crystal; theory; remark; electron barrier [eV]
GaSb(100)/La3In interface; ML-r2SCAN with HSE06 band edges; this method failed a lab check; 0.0
Mo2B on Si(111); ML-r2SCAN with HSE06 band edges; this method failed a lab check; 0.5
GaN(0001)/V2C interface; ML-r2SCAN with HSE06 band edges; this method failed a lab check; 0.5
Cd2SeTe(001)/TiCu interface; ML-r2SCAN with HSE06 band edges; this method failed a lab check; -0.1
c-BN(110)/Mg interface; ML-r2SCAN with HSE06 band edges; this method failed a lab check; 2.5
YPt3 on InGaAs2(110); ML-r2SCAN with HSE06 band edges; this method failed a lab check; 0.0
GaAs(100)/SrVO3 interface; ML-r2SCAN with HSE06 band edges; this method failed a lab check; 0.8
3C-SiC(100)/Y3Si5 interface; ML-r2SCAN with HSE06 band edges; this method failed a lab check; 0.2
O-terminated diamond(100)/ErS interface; ML-r2SCAN with HSE06 band edges; "this method failed a lab check; 4f levels left out"; 4.0
CdZnTe2(001)/HfSn interface; ML-r2SCAN with HSE06 band edges; this method failed a lab check; 0.6
PdPb2 on AlGaN2(10-10); ML-r2SCAN with HSE06 band edges; this method failed a lab check; 2.1
TaIr on 6H-SiC(0001); ML-r2SCAN with HSE06 band edges; this method failed a lab check; 0.9